# A fitted model's guesses for real and hypothetical materials (not calculations)

## amorphous Cu63Y16Si14Ta7 oxide
ML-r2SCAN with HSE06's shift results
remark: a learned potential made the glass; this method failed a lab check
predicted optical band gap (Tauc): 3.89 eV

## a-Al0.51Ta0.28Hf0.21Ox
ML-r2SCAN with HSE06's shift results
remark: a learned potential made the glass; this method failed a lab check
predicted optical band gap (Tauc): 4.99 eV

## a-Ti0.72Sr0.15Y0.13Ox
ML-r2SCAN with HSE06's shift results
remark: a learned potential made the glass; this method failed a lab check
predicted optical band gap (Tauc): 4.26 eV

## a-As–Se–S (62 at.% As, 14 at.% Se and 24 at.% S)
ML-r2SCAN with HSE06's shift results
remark: a learned potential made the glass; this method failed a lab check
predicted optical band gap (Tauc): 1.38 eV

## a-B0.66Si0.34Ox
ML-r2SCAN with HSE06's shift results
remark: a learned potential made the glass; this method failed a lab check
predicted optical band gap (Tauc): 8.12 eV

## a-Ge–Sb–S (22 at.% Ge, 32 at.% Sb and 46 at.% S)
ML-r2SCAN with HSE06's shift results
remark: a learned potential made the glass; this method failed a lab check
predicted optical band gap (Tauc): 0.85 eV

## a-HfPbOx (Hf:Pb = 87:13)
ML-r2SCAN with HSE06's shift results
remark: a learned potential made the glass; this method failed a lab check
predicted optical band gap (Tauc): 4.41 eV

## a-Ge0.52B0.48Ox
ML-r2SCAN with HSE06's shift results
remark: a learned potential made the glass; this method failed a lab check
predicted optical band gap (Tauc): 5.76 eV

## amorphous Ta86Nb7Ge7 oxide
ML-r2SCAN with HSE06's shift results
remark: a learned potential made the glass; this method failed a lab check
predicted optical band gap (Tauc): 4.60 eV

## amorphous Si78Al14Mg8 oxide
ML-r2SCAN with HSE06's shift results
remark: a learned potential made the glass; this method failed a lab check
predicted optical band gap (Tauc): 6.90 eV

## a-Si-Y-Bi-O-N (cation ratio Si:Y:Bi = 80:10:10, N/(N+O) = 0.2)
ML-r2SCAN with HSE06's shift results
remark: a learned potential made the glass; this method failed a lab check
predicted optical band gap (Tauc): 4.51 eV

## a-Ga–Ge–Se (31 at.% Ga, 20 at.% Ge and 49 at.% Se)
ML-r2SCAN with HSE06's shift results
remark: a learned potential made the glass; this method failed a lab check
predicted optical band gap (Tauc): 1.12 eV

## a-Si-B-Ca-O-N (cation ratio Si:B:Ca = 80:16:4, N/(N+O) = 0.65)
ML-r2SCAN with HSE06's shift results
remark: a learned potential made the glass; this method failed a lab check
predicted optical band gap (Tauc): 4.78 eV

## a-Ta–Ga–Se–S (40 at.% Ta, 9 at.% Ga, 30 at.% Se and 21 at.% S)
ML-r2SCAN with HSE06's shift results
remark: a learned potential made the glass; this method failed a lab check
predicted optical band gap (Tauc): 2.22 eV

## a-Hf0.52Ga0.48Ox
ML-r2SCAN with HSE06's shift results
remark: a learned potential made the glass; this method failed a lab check
predicted optical band gap (Tauc): 4.89 eV

## amorphous Hf43La42Bi15 oxide
ML-r2SCAN with HSE06's shift results
remark: a learned potential made the glass; this method failed a lab check
predicted optical band gap (Tauc): 4.07 eV